Estimated by a model fitted to DFT

Within ML-DFT-HSE06, a complex of a Zr-for-Ga substitution and interstitial Mn (Zr_Ga–Mn_i) in α-GaN (remark: shallow levels aren't counted) is found to have a transition level above valence band (+2/+1) of 1.78 eV. A complex of a Si-for-Hf substitution and interstitial Fe (Si_Hf–Fe_i) in baddeleyite-type HfO2 was studied in ML-estimated DFT-HSE06 (remark: shallow levels aren't counted), where its transition level above valence band (0/-1) equals 4.77 eV. A complex of a Re-for-Al substitution and a S-for-N substitution (Re_Al–S_N) in w-AlN was studied in surrogate DFT-HSE06 (remark: shallow levels aren't counted), where its transition level above valence band (+3/+2) equals 1.35 eV. A complex of a Ni-for-Ga substitution and a Ti-for-Ga substitution (Ni_Ga–Ti_Ga) in beta-Ga2O3 was studied in ML-estimated DFT-HSE06 (remark: shallow levels aren't counted), where its transition level above valence band (0/-1) equals 3.97 eV. Within ML-predicted DFT-HSE06, a complex of a Ca-for-Si substitution and a N-for-O substitution (Ca_Si–N_O) in α-quartz SiO2 (remark: shallow levels aren't counted) is found to have a transition level above valence band (-1/-2) of 4.86 eV. A complex of a Cl-for-Si substitution and a P-for-C substitution (Cl_Si–P_C) in 4H-SiC in P6_3mc was studied in ML-estimated DFT-HSE06 (remark: shallow levels aren't counted), where its transition level above valence band (+1/0) equals 1.95 eV. A complex of a La-for-Al substitution and interstitial Ni (La_Al–Ni_i) in sapphire (Al2O3) was studied in ML-estimated DFT-HSE06 (remark: shallow levels aren't counted), where its transition level above valence band (0/-1) equals 7.55 eV. A complex of a Cu-for-Zr substitution and a Mg-for-Zr substitution (Cu_Zr–Mg_Zr) in monoclinic ZrO2 was studied in ML-estimated DFT-HSE06 (remark: shallow levels aren't counted), where its transition level above valence band (-3/-4) equals 2.49 eV. Within estimated DFT-HSE06, Mg on Zr's site next to Zn on Hf's site in HfZrO4 in Pc (an ordered alloy) (remark: shallow levels aren't counted) is found to have a transition level above valence band (+1/0) of 0.62 eV.